Neural-network predictions for possibly hypothetical materials (not simulated directly).

amorphous Hf₀.₄₈Zr₀.₄₆Si₀.₀₆O₀.₈N₀.₈ was studied in ML-r2SCAN+rVV10 (remark: a learned potential made the glass), where its dens. equals 7.6 g/cm^3.